According to ML-DFT (r2SCAN), the (10-10) surface of Ga(BrO3)3 (P63) (from the bulk band edges) has an ionization potential of 9.1 eV. According to ML-r2SCAN+rVV10, amorphous Cu45Hf29Si26 oxide (remark: a learned potential made the glass) has a formation energy of -2.7 eV/atom. At the ML-RPBE level, the (001) surface of FeCo2Ir (P4/mmm) shows an adsorption energy of CH3 by RPBE of 0.6 eV. According to ML-QSGW, Mn2GaAlTe4 (I-4) has an estimated band gap of 2.4 eV. According to ML-r2SCAN+rVV10, KNdTeSe (R3m, No. 160) has a bulk modulus of 35 GPa. At the ML-hybrid DFT (HSE06) level, CaBa₂Ti₂O₇ (Imm2, No. 44) shows an estimated band gap of 3.7 eV. At the ML-DFT (r2SCAN) level, Sr₂MgPt₄In₃ (P4̄m2, No. 115) shows a bulk modulus of 87 GPa. According to ML-DFT (r2SCAN), Y₂Ru₅Ir₉ (P2/m, No. 10) has an estimated band gap of 0.0 eV. According to ML-DFT (r2SCAN), SnGe₇O₁₆ (P1, No. 1) has a bulk modulus of 21 GPa. At the ML-r2SCAN+rVV10 level, amorphous Se-As-S-Ge (30 at.% As, 16 at.% S and 14 at.% Ge, balance Se) (remark: a learned potential made the glass) shows a formation energy of -0.1 eV/atom. According to ML-r2SCAN+rVV10, ZnGeP₂(110) on YF₃(010) (remark: this method failed a lab check) has a work of separation of 0.4 J/m². According to ML-r2SCAN+rVV10, monolayer GaS on Mo(111) has a unrelaxed work of separation of 2.6 J/m². At the ML-RPBE level, the (120) CdBeSe₂ surface (Pmn2₁, No. 31) shows an adsorption energy of Cl by RPBE of 0.4 eV. At the ML-hybrid DFT (HSE06) level, NaLiBiSbTe₄ (P2/m, No. 10) shows an estimated band gap of 1.2 eV. According to ML-r2SCAN+rVV10, Te₂O₅(101̄) on Cs₂S(101) (remark: this method failed a lab check) has a work of separation of 1.1 J/m². According to ML-r2SCAN+rVV10, amorphous Fe70Si30 oxynitride with 44% N (remark: a learned potential made the glass) has a density of 4.4 g/cm³.